At the ML-DFT-HSE06 level, Sn substituting for As (SnAs) in β-LiAsSe₂ (remark: further charges may be stable) shows an E(0/−1) - E_VBM of 0.71 eV. At the ML-PBEsol+U level, LiCrTiO₄ in P4₃22 shows an optical permittivity ε_opt of 5.24.